Formula, Space group, System, Functional, Remark, Result
AsAuGeNpSe2, #65, (100) slab, ML-RPBE, -, H adsorption energy (RPBE) 0.24 eV
junction between Sr0.5Pb0.5Zr0.25Sn0.75O3 and BiLuO3 on a (001) PrScO3 substrate, -, -, an ML model of a dielectric-dependent hybrid + spin-orbit coupling, this method failed a lab check, valence band step from BiLuO3 to Sr0.5Pb0.5Zr0.25Sn0.75O3 -0.59 eV
TeO3, C2/m, "(101) surface, from the bulk band edges", ML-r2SCAN meta-GGA, -, E_vac − E_VBM 9.27 eV
amorphous Al39Hf38Si23 oxide, -, -, ML-r2SCAN meta-GGA, a learned potential made the glass, low-frequency dielectric constant 10.6
Fm-3m PrH2(111) on P63/mmc WSe2(0001), -, -, ML-r²SCAN+rVV10 with HSE06 band edges, this method failed a lab check; 4f levels left out, Schottky barrier to the conduction band 0.36 eV
glassy Sc0.52Al0.36Ta0.12Ox, -, -, an ML model of a learned potential, -, mass density ρ_m 4.30 g/cm^3
Cu2Ga4Mg3Zn2, #164, -, ML-r2SCAN meta-GGA, -, predicted band-gap energy 0.00 eV
BiOPt2, #123, -, ML-r2SCAN meta-GGA, -, plasma frequency 4.50 eV
VN(100)/Sb2Te3 monolayer, -, -, ML-r²SCAN+rVV10, -, unrelaxed separation energy per unit area 0.54 J m-2
β-AlIn0.25Ga0.75O3/β-AlIn0.5Ga0.5O3 on β-Al0.25Ga1.75O3(−201), -, -, an ML model of a dielectric-dependent hybrid + spin-orbit coupling, this method failed a lab check, valence band step from β-AlIn0.5Ga0.5O3 to β-AlIn0.25Ga0.75O3 -0.30 eV
amorphous SiO2/HfO2 gate stack with 75% Ce–25% Ge oxide dipole layer, -, -, ML-r2SCAN meta-GGA, a learned potential made the glass; this method failed a lab check; the HfO2 is largely crystalline, threshold-voltage change (ΔV_TH) -0.467 V
CMo2, #162, -, ML-PBEsol + spin-orbit coupling, -, bulk resistivity at room temperature 46.1 uOhm cm